Pd9Zr2La (space group P4/mmm, tetragonal) by ML-r2SCAN -> interband ε2 at 0.5 eV 4.9
Ti3AsN2 (space group Pnnm, orthorhombic) by ML-r2SCAN -> interband ε2 at 0.5 eV 70